Estimates, from a fitted model

For each compound: ML-estimated room-temperature thermal conductivity [W/(m K)]; ML-estimated energy of formation [eV atom⁻¹]; ML-estimated isotropic shear modulus [gigapascals]
Mg0.18Zn0.82Se (P63mc): 4.00 -0.99 25
PdSiY: 13.2 -1.05 59
MgGeS3: 2.36 -0.97 27
Ba₂S₇V₂: 0.71 -1.48 15
Mo₀.₉₂Ir₀.₀₈: 24.2 -0.01 120
NbP3 (Im-3): 11.2 -0.59 90
Ca₄Nb₂O₉: 3.43 -3.27 67
Ag₂NiP (P2₁/m): 18.3 -0.11 35